# Surrogate-model predictions

- YAsSe₃ (R3̄): ML-r2SCAN+rVV10 shifted to the HSE06 gap static refractive index n(0) 2.98
- DyClF₂ (P2₁/m): ML-DFT-r2SCAN negative ratio of transverse to axial strain 0.296